Estimated by a model fitted to DFT

crystal & method & remark & ideal work of separation [J/m²] \\
\hline
P63/mmc Zn(0001) on Pnma BaCO3(100) & ML-r2SCAN+rVV10 & this method failed a lab check: work of separation & 0.47 \\
TiB$_2$(10$\bar{1}$1) [P6/mmm]/YGe(010) [Cmcm] stack & ML-r2SCAN+rVV10 & - & 2.71 \\
CuAl$_2$(110) [I4/mcm]/Tm(10$\bar{1}$1) [P6$_3$/mmc] stack & ML-r2SCAN+rVV10 & - & 2.92 \\
Fm-3m NaBr(110) on I-42d AgGaSe2(101) & ML-r2SCAN+rVV10 & - & 0.32 \\
TaSe$_3$(001) [P2$_1$/m]/Rb$_2$TeCl$_6$(110) [Fm$\bar{3}$m] stack & ML-r2SCAN+rVV10 & this method failed a lab check: work of separation & 0.23 \\
trigonal SiO2 (01-11)/K2PtCl4 (001) & ML-r2SCAN+rVV10 & - & 0.28 \\
ScGe$_2$(010) [Cmcm]/Al(110) [Fm$\bar{3}$m] stack & ML-r2SCAN+rVV10 & - & 2.15 \\
BaBiO$_3$(10$\bar{1}$) [C2/m]/ZrO$_2$(100) [P4$_2$/nmc] stack & ML-r2SCAN+rVV10 & - & 1.88 \\
TiRu(110) [Pm$\bar{3}$m]/YMg(111) [Pm$\bar{3}$m] stack & ML-r2SCAN+rVV10 & - & 2.7 \\
Al$_3$Sc(111) bonded to Ta$_2$Si(101) & ML-r2SCAN+rVV10 & this method has passed no lab check, and failed one on pairs that react & 3.16 \\
Fd-3m LaRh2(111) on Ibam SiS2(100) & ML-r2SCAN+rVV10 & this method failed a lab check: work of separation & 1.94 \\
SmRh(100) [Pm$\bar{3}$m]/Co$_2$MnSi(111) [Fm$\bar{3}$m] stack & ML-r2SCAN+rVV10 & - & 4.34 \\
CuInSe$_2$(110) [I$\bar{4}$2d]/Ge(100) [Fd$\bar{3}$m] stack & ML-r2SCAN+rVV10 & - & 0.89 \\
Pa(110) [I4/mmm]/Al(111) [Fm$\bar{3}$m] stack & ML-r2SCAN+rVV10 & - & 2.69 \\
PrPt$_2$(110) [Fd$\bar{3}$m]/Nb$_2$AlC(10$\bar{1}$0) [P6$_3$/mmc] stack & ML-r2SCAN+rVV10 & - & 2.78 \\
Ta(110) [Im$\bar{3}$m]/MgPdF$_6$(11$\bar{2}$0) [R$\bar{3}$] stack & ML-r2SCAN+rVV10 & this method failed a lab check: work of separation & 5.48 \\
MnAl(001) [P4/mmm]/FeAl$_3$Si$_2$(100) [Pbcn] stack & ML-r2SCAN+rVV10 & - & 3.3 \\
Ti$_3$Al(20$\bar{2}$1) [P6$_3$/mmc]/PdTe(10$\bar{1}$0) [P6$_3$/mmc] stack & ML-r2SCAN+rVV10 & - & 2.82 \\
BiFeO$_3$(11$\bar{2}$0) [R3c]/Sr$_2$Ta$_2$O$_7$(010) [Cmcm] stack & ML-r2SCAN+rVV10 & - & 1.14 \\
Nb$_3$B$_2$(100) [P4/mbm]/GeTe(110) [Fm$\bar{3}$m] stack & ML-r2SCAN+rVV10 & this method failed a lab check: work of separation & 3.3 \\
SnO$_2$(100) [P4$_2$/mnm]/LaN(100) [Fm$\bar{3}$m] stack & ML-r2SCAN+rVV10 & - & 1.38 \\
TiN(100) [Fm$\bar{3}$m]/PdAs$_2$(100) [Pa$\bar{3}$] stack & ML-r2SCAN+rVV10 & - & 1.59 \\
Cmcm HfSi2(010) on P4/mmm TiAlN2(001) [rock salt (100)] & ML-r2SCAN+rVV10 & - & 2.49 \\
NiMnSb(111) [F$\bar{4}$3m]/CdSe(0001)A [P6$_3$mc] stack & ML-r2SCAN+rVV10 & this method failed a lab check: work of separation & 1.48 \\
MoP(10$\bar{1}$1) [P$\bar{6}$m2]/SrCaSi(101) [Pnma] stack & ML-r2SCAN+rVV10 & this method failed a lab check: work of separation & 2.01 \\
Pb$_2$OClF(010) [Cmme]/Ba$_2$CaWO$_6$(110) [I4/m] stack & ML-r2SCAN+rVV10 & - & 0.43 \\
GeTe(11$\bar{2}$0) [R3m]/GaF$_3$(10$\bar{1}$4) [R$\bar{3}$c] stack & ML-r2SCAN+rVV10 & - & 0.54 \\
P6222 NbSi2(10-10) on Fm-3m Yb(111) & ML-r2SCAN+rVV10 & - & 2.63 \\
NiMnSb(111) [F$\bar{4}$3m]/YCo$_5$(0001) [P6/mmm] stack & ML-r2SCAN+rVV10 & - & 3.93 \\
TiRe(110) [Pm$\bar{3}$m]/VRh$_3$(110) [Pm$\bar{3}$m] stack & ML-r2SCAN+rVV10 & - & 5.05 \\
R-3m KPrO2(10-14) on R-3m B6O(01-12) & ML-r2SCAN+rVV10 & - & 1.43 \\
Rh(001) on Ca-ended CaSnO3(010) (orthorhombic perovskite structure) & ML-r2SCAN+rVV10 & this method failed a lab check: a work of adhesion's change between two substrates & 1.39 \\